Q: What does ML-r2SCAN+rVV10 give for Cs4Mg3Cl10 (space group I4/mmm)?
A: The effective mass of electrons is 0.45 m0.